Surrogate-model predictions

Vanadium hopping between interstitial positions in diamond-cubic C (3+ charge state) was studied in estimated r2SCAN, where its migration barrier equals 2.34 eV.
Within ML-estimated HSE06, Ga replacing Be complexed with Se replacing O (Ga_Be–Se_O) in bromellite (BeO) is found to have a binding energy (> 0 is attractive) for Ga_Be^• + Se_O^• → (Ga_Be-Se_O)^•• of -0.64 eV.